Estimated by a model fitted to DFT

Compound, System, Method, Pairing energy for Cd_{B}^-1 + Cu_{B}^-2 -> (Cd_{B}-Cu_{B})^-3 (positive if bound) [eV]
hexagonal boron nitride, copper incorporated on the boron sublattice paired with cadmium incorporated on the boron sublattice, ML-predicted HSE06 hybrid DFT, -1.32